Learned estimates of DFT results for known or invented materials

At the ML-HSE06 level, interstitial Ti in Hf6Ti5Si4Te12Se18 (P-1) (remark: further charges may be stable) shows a donor level (+1/0) above E$_{v}$ of 0.8 eV. At the ML-HSE06 level, fluorine replacing oxygen in CaNd$_{2}$Ga$_{2}$O$_{7}$ (calcium neodymium gallium oxide) (Cmc2$_{1}$) (remark: further charges may be stable; 4f levels left out) shows a donor level (+1/0) above E$_{v}$ of 5.1 eV.